Surrogate-model predictions

a film of In(101) on WSi2(101) (molybdenum disilicide type) was studied in estimated r²SCAN+rVV10 (remark: this method has passed no lab check, and failed one on pairs that react), where its work of separation equals 1.71 J/m². a LaNi2(100) (Fd-3m)/W(100) (Im-3m) junction was studied in estimated r²SCAN+rVV10, where its work of separation equals 4.01 J/m². Cmcm CaAg(111) on R3m KBrO3(11-20) was studied in estimated r²SCAN+rVV10 (remark: this method failed a lab check: work of separation), where its work of separation equals 1.7 J/m². Within estimated r²SCAN+rVV10, a Ni3Ge(100) (Pm-3m)/LuNbO4(110) (C2/c) junction (remark: this method failed a lab check: work of separation) is found to have a work of separation of 1.58 J/m². a Rh(111) (Fm-3m)/RbHoSe2(11-20) (R-3m) junction was studied in estimated r²SCAN+rVV10 (remark: this method failed a lab check: work of separation), where its work of separation equals 1.75 J/m². Within estimated r²SCAN+rVV10, a Cd(0001) (P63/mmc)/TlBiS2(10-14) (R-3m) junction (remark: this method failed a lab check: work of separation) is found to have a work of separation of 0.59 J/m². a film of Ca(001) on Ta2Si(112) (CuAl2 type) was studied in estimated r²SCAN+rVV10 (remark: this method has passed no lab check, and failed one on pairs that react), where its work of separation equals 2.18 J/m². a NiB(111) (Cmcm)/AgAlS2(101) (I-42d) junction was studied in estimated r²SCAN+rVV10 (remark: this method failed a lab check: work of separation), where its work of separation equals 1.13 J/m². Within estimated r²SCAN+rVV10, a TiSi(001) (Pnma)/LaMg3(100) (Fm-3m) junction is found to have a work of separation of 1.98 J/m². Pmmn Ag3Sn(001) on Fm-3m VN(100) was studied in estimated r²SCAN+rVV10, where its work of separation equals 1.09 J/m². a W(110) (Pm-3n)/NbAs(001) (I41md) junction was studied in estimated r²SCAN+rVV10, where its work of separation equals 4.96 J/m². a Ru(0001) (P63/mmc)/Ca3PN(100) (Pm-3m) junction was studied in estimated r²SCAN+rVV10 (remark: this method failed a lab check: work of separation), where its work of separation equals 2.02 J/m². Cmcm NiB(111) on Pm-3m LaZn(110) was studied in estimated r²SCAN+rVV10, where its work of separation equals 2.95 J/m². Within estimated r²SCAN+rVV10, a FeNi3(110) (Pm-3m)/TbAs(100) (Fm-3m) junction is found to have a work of separation of 2.64 J/m². Within estimated r²SCAN+rVV10, a film of Cu3Au(111) on Nb2C(01−11) (anti-CdI2 type) (remark: this method has passed no lab check, and failed one on pairs that react) is found to have a work of separation of 3.05 J/m². a LaS(100) (Fm-3m)/ZrB12(100) (Fm-3m) junction was studied in estimated r²SCAN+rVV10, where its work of separation equals 2.07 J/m². a TiIr3(100) (Pm-3m)/Sb2S3(100) (Pnma) junction was studied in estimated r²SCAN+rVV10 (remark: this method failed a lab check: work of separation), where its work of separation equals 2.64 J/m². an Ir2P(110) (Fm-3m)/ZnAl2O4(110) (Fd-3m) junction was studied in estimated r²SCAN+rVV10 (remark: this method failed a lab check: work of separation), where its work of separation equals 1.36 J/m². an IrGe(001) (Pnma)/MoSe2(0001) (P63/mmc) junction was studied in estimated r²SCAN+rVV10 (remark: this method failed a lab check: work of separation), where its work of separation equals 0.56 J/m². Within estimated r²SCAN+rVV10, a SrPd2(111) (Fd-3m)/Mo5Si3(110) (I4/mcm) junction is found to have a work of separation of 2.53 J/m². a Pd2B(101) (Pnnm)/MnTiO3(01-12) (R-3) junction was studied in estimated r²SCAN+rVV10 (remark: this method failed a lab check: work of separation), where its work of separation equals 1.71 J/m². Within estimated r²SCAN+rVV10, a TmIn3(111) (Pm-3m)/TaB(010) (Cmcm) junction is found to have a work of separation of 3.54 J/m². Within estimated r²SCAN+rVV10, a HfB2(10-11) (P6/mmm)/InGaO3(11-20) (P63/mmc) junction (remark: this method failed a lab check: work of separation) is found to have a work of separation of 2.23 J/m². Within estimated r²SCAN+rVV10, a film of Zn(0001) on Si-terminated Ti3SiC2(0001) (312 MAX type) (remark: this method has passed no lab check, and failed one on pairs that react) is found to have a work of separation of 1.71 J/m². a film of Fe(110) on Sr-terminated SrZrO3(010) (orthorhombic perovskite type) was studied in estimated r²SCAN+rVV10 (remark: this method failed a lab check: a work of adhesion's change between two substrates), where its work of separation equals 1.4 J/m². Fm-3m Ni(100) on Cmcm SrSn(010) was studied in estimated r²SCAN+rVV10, where its work of separation equals 1.86 J/m². a Mo5Si3(100) (I4/mcm)/TiGa3(101) (I4/mmm) junction was studied in estimated r²SCAN+rVV10, where its work of separation equals 3.66 J/m². a TiRu(110) (Pm-3m)/InNbO4(110) (P2/c) junction was studied in estimated r²SCAN+rVV10 (remark: this method failed a lab check: work of separation), where its work of separation equals 2.68 J/m². a RhSi(111) (P213)/TiRu(111) (Pm-3m) junction was studied in estimated r²SCAN+rVV10, where its work of separation equals 4.55 J/m². Within estimated r²SCAN+rVV10, a NdSb(100) (Fm-3m)/PbTe(110) (Fm-3m) junction (remark: this method failed a lab check: work of separation) is found to have a work of separation of 0.65 J/m². Within estimated r²SCAN+rVV10, a FeCo(110) (Pm-3m)/LaSn3(100) (Pm-3m) junction is found to have a work of separation of 2.91 J/m². a BaMoO3(110) (Pm-3m)/NbIr3(110) (Pm-3m) junction was studied in estimated r²SCAN+rVV10, where its work of separation equals 2.8 J/m².